Calculated results with some random noise added

| formula | symmetry | system | functional | remark | result |
|---|---|---|---|---|---|
| alpha-quartz SiO2 | P3221 | interstitial H as a nearest neighbour of a single H interstitial | approximate HSE06 | - | binding energy for all-neutral constituents 4.05 eV |
| diamond | - | Si-on-C substitution directly beside the P-on-C substitution | approximate HSE06 | - | neutral-state association energy -1.81 eV |
| monoclinic HfO2 | - | Sr on Hf's site next to Ta on Hf's site | approximate HSE06 | - | complex binding energy with E_F at the conduction band's bottom -0.15 eV |
| bulk 2H-MoS2 | - | single Ti atom replacing Mo immediately neighbouring Cl on the S sublattice | approximate HSE06 | - | binding energy (positive if they attract) (Cl_S(+1) + Ti_Mo(-2) → Cl_S–Ti_Mo(-1)) 1.54 eV |
| diamond cubic Si | - | one Se atom in place of a host Si atom as a nearest neighbour of the Zn_Si substitutional defect | approximate HSE06 | - | neutral-state association energy 2.99 eV |
| wurtzite ZnO | - | Ag substituting for Zn next to Sn at a Zn site | approximate HSE06 | - | neutral complex dissociation energy 2.13 eV |
| In0.5Ga0.5As, with In and Ga in alternate (001) planes (the real alloy is mostly random) | - | Si_Ga-V_As pair | approximate HSE06 | - | binding energy (attraction positive) for Si_Ga(+1) + v_As(+1) + e⁻ → Si_Ga–v_As(+1) -0.33 eV |
| 4H-SiC | - | Ti at a Si site next to an extra, interstitial O atom | approximate HSE06 | - | binding energy (positive if they attract) (Ti_Si(0) + O_i(+1) → Ti_Si–O_i(+1)) 0.71 eV |
| rutile GeO2 | P42/mnm | nearest-neighbour configuration of the As-on-Ge substitution and a vacancy left by a missing Ge atom | approximate HSE06 | As_Ge–v_Ge can rearrange into a lower defect; v_Ge(-4) may not be converged; v_Ge can rearrange into a lower defect | pair binding energy for a Fermi level at the conduction band's bottom 1.4 eV |
| hexagonal GaN | - | Ge substituting for Ga in the first coordination shell of a single In atom replacing Ga | approximate HSE06 | - | defect-pair binding energy for Ge_Ga(+1) + In_Ga(0) → Ge_Ga–In_Ga(+1) 0.34 eV |
| α-Al2O3 | - | complex of C substituting for O and the Si_Al substitutional defect at nearest-neighbour separation | approximate HSE06 | - | energy released by the reaction C_O(+2) + Si_Al(+1) → C_O–Si_Al(+3) 0.18 eV |
| Hf0.5Zr0.5O2 in hafnia's polar orthorhombic form, with Hf and Zr in alternate (001) planes | - | C_O substitutional defect paired with the C-on-O substitution at nearest-neighbour distance | approximate HSE06 | the host may rearrange around C_O–C_O(+8); C_O–C_O(+8) may not be converged; the host may rearrange around C_O(+4); a level of C_O–C_O may be missing | reaction energy gain for C_O(+4) + C_O(+4) → C_O–C_O(+8) -0.8 eV |